Machine-learning estimates for possibly hypothetical materials (not simulated directly).

[ML-DFT (r2SCAN)] Mg2AlBAs2Cl4 (P21): effective mass of electrons = 0.6 m0
[ML-r2SCAN+rVV10] bilayer PPdTe (remark: this method failed a lab check): energy per unit area required to separate the layers = 0.44 J m-2
[ML-DFT (r2SCAN)] Sr2ScSbO6 (C2/m): predicted band gap = 4.6 eV
[ML-r2SCAN with HSE06 band edges] SrAlGeN3 (P21), N-site O (O_{N}) (remark: further charges may be stable): (+/0) donor level above the valence band = 3.5 eV
[ML-DFT (r2SCAN)] CrRh9Pt2 (P1): free-carrier plasma frequency = 5.2 eV
[ML-DFT (r2SCAN)] Ba2YBi4SbO12 (Fm-3m): hole mass = 2.4 m0
[ML-DFT (r2SCAN)] Sr3(PSe4)2 (R-3m): effective mass of electrons = 0.4 m0
[ML-r2SCAN+rVV10] GaPO4 (0001) (P3121) covered by Nb3B4 (001) (Immm) (remark: this method failed a lab check): work per unit area to separate the interface into two free surfaces = 3.0 J m-2
[ML-r2SCAN with HSE06 band edges] Si27As4 (I-43m), C on As's site (remark: further charges may be stable): acceptor ionization energy (0/-) = 0.1 eV
[ML-DFT (r2SCAN)] Be3Rh/Al2O3 (remark: a learned potential made the glass): unrelaxed W_ad = 3.0 J m-2
[ML-DFT (r2SCAN)] CuBe3BS5 (C2221), neutral Be vacancy (V_{Be}), Be-rich growth conditions: ΔE_f = 3.4 eV
[ML-r2SCAN with HSE06 band edges] Sr2InGaO5 (Imma), Ga-site Ce (Ce_{Ga}) (remark: further charges may be stable): (+/0) donor level above the valence band = 2.6 eV
[ML-DFT (r2SCAN)] Y7CrCo16Si8 (Fm-3m): bulk modulus B_0 = 141 GPa
[an ML model of a dielectric-dependent hybrid+SOC] interface of β-Al1.5In0.25Ga0.25O3 with β-(Al0.375Ga0.625)2O3 on a (010) β-AlGaO3 substrate (remark: this method failed a lab check): VBO (β-Al1.5In0.25Ga0.25O3 relative to β-Al0.75Ga1.25O3) = -0.2 eV
[ML-r2SCAN+rVV10] Cs2HgPdBr6 (I4/mmm): predicted band gap = 0.8 eV
[ML-r2SCAN+U] La16HgNi7Ir8O48 (P-1): bulk modulus B_0 = 166 GPa
[ML-r2SCAN with HSE06's shift] a-K0.63Lu0.23Te0.14O0.94 (remark: a learned potential made the glass; this method failed a lab check): predicted Tauc gap = 3.6 eV
[ML-r2SCAN and r2SCAN+rVV10] Pb2Te3 (C2/c): clamped-ion dielectric permittivity ε(∞) = 20
[ML-HSE06+SOC] interface of AlGaN (Al content 12.5%) with MgZnO (Mg content 6.25%) on a (10−10) GaN substrate (remark: this method failed a lab check): CBO (Mg0.0625Zn0.9375O relative to Al0.125Ga0.875N) = -0.4 eV
[an ML model of the study of a defect (r2SCAN+rVV10, against HSE06's band edges)] Mg3Se2S (Cc), Mg-site Zn (Zn_{Mg}) (remark: further charges may be stable): defect formation energy for a midgap Fermi level, minimized over the allowed atomic chemical potentials = 0.1 eV
[an ML model of a dielectric-dependent hybrid+SOC] interface of Ca0.5Pb0.5SnO3 with K0.5Ag0.5Nb0.75Sb0.25O3 on a (001) SrTiO3 substrate (remark: this method failed a lab check): VBO (Ca0.5Pb0.5SnO3 relative to K0.5Ag0.5Nb0.75Sb0.25O3) = 0.7 eV
[ML-hybrid DFT (HSE06)] Ca2LaMoO6 (C2/m): clamped-ion dielectric permittivity ε(∞) = 4.4
[ML-DFT (r2SCAN)] Ba2Sn3Sb5Au20 (C2/m): modulus of rigidity (G) = 18 GPa
[ML-DFT (r2SCAN)] RbSeF6 (R-3m): effective mass of electrons = 6 m0
[ML-r2SCAN+rVV10] C5H11Cl2N3 (P21): effective mass of electrons = 5 m0
[ML-DFT (r2SCAN)] Au3Ni3Sn4 (I-43d): free-carrier plasma frequency = 4.1 eV
[ML-r2SCAN+rVV10 with HSE06 band edges] Si2SeS3 (Cm), Si-site Ni (Ni_{Si}) (remark: further charges may be stable): (+/0) donor level above the valence band = 0.3 eV
[ML-r2SCAN+rVV10] ZnGa2O4 (100) (Fd-3m) covered by In (101) (I4/mmm) (remark: this method failed a lab check): work per unit area to separate the interface into two free surfaces = 1.3 J m-2
[ML-r2SCAN with HSE06's shift] a-Ta0.5Ge0.37B0.13O2.185 (remark: a learned potential made the glass; this method failed a lab check): predicted Tauc gap = 5.0 eV
[ML-DFT (r2SCAN)] B4PdGa (F-43m): predicted band gap = 0.0 eV
[ML-DFT (r2SCAN)] amorphous SiO2/HfO2 with an oxide layer of 75% Y and 25% Mg (remark: a learned potential made the glass; this method failed a lab check; the HfO2 is largely crystalline): Vth change = -0.39 V
[ML-DFT (r2SCAN)] MgTi2S5 (Cmcm), neutral Ti vacancy (V_{Ti}), Ti-rich growth conditions: ΔE_f = 6.3 eV